Predictions of a model fitted to DFT for materials that may not exist (not simulated directly).

When the ytterbium ruthenium silicide YbRu$_{2}$Si$_{2}$ (space group #139) is calculated with ML-r2SCAN, the stiffness matrix element C$_{66}$ is 110.5 GPa.

When the Ac-Ir-Al compound AcIr$_{4}$Al$_{8}$ (space group #139) is calculated with ML-r2SCAN, the stiffness matrix element C$_{66}$ is 70.6 GPa.

When the Mg-Zr-Pd compound MgZr$_{2}$Pd$_{2}$ (space group #127) is calculated with ML-r2SCAN, the stiffness matrix element C$_{66}$ is 49.2 GPa.

When La6Ga2Sn3Ge4 (space group P4/mbm) is calculated with ML-r2SCAN, the stiffness matrix element C$_{66}$ is 38.2 GPa.

We ran ML-r2SCAN on the Zr-Mn-Bi compound ZrMnBi (space group #139) and found that its stiffness matrix element C$_{66}$ is 61.4 GPa.

We ran ML-r2SCAN on Ba$_{3}$La$_{3}$Pd$_{4}$Ru$_{8}$Pt$_{4}$ (space group #35) and found that its stiffness matrix element C$_{66}$ is 36.3 GPa.

We ran ML-r²SCAN+rVV10 on C$_{15}$H$_{11}$BrF$_{3}$NO$_{2}$S (space group #4) and found that its stiffness matrix element C$_{66}$ is 5.2 GPa.

We ran ML-r²SCAN+rVV10 on Ba₂PbYSe₄ (space group No. 10) and found that its stiffness matrix element C$_{66}$ is 28.1 GPa.

We ran ML-r2SCAN on the samarium palladium germanide SmPdGe$_{2}$ (space group #71) and found that its stiffness matrix element C$_{66}$ is 52.3 GPa.

When Zr$_{2}$Co$_{2}$Pt$_{2}$MgBi (space group #115) is calculated with ML-r2SCAN, the stiffness matrix element C$_{66}$ is 43.6 GPa.

When Sc$_{16}$Cu$_{2}$Ni$_{2}$IrPd (space group #216) is calculated with ML-r2SCAN, the stiffness matrix element C$_{66}$ is 31.1 GPa.

When ordered Nb$_{0.75}$Ta$_{0.25}$Al (space group #65) is calculated with ML-r2SCAN, the stiffness matrix element C$_{66}$ is 116.9 GPa.